Estimates for ideal, clean interfaces

## Rb2Se(111) with a Pd3Te2(021) overlayer
surrogate r2SCAN+rVV10 results
remark: this method failed a lab check: work of separation
work of separation: 0.57 J/m2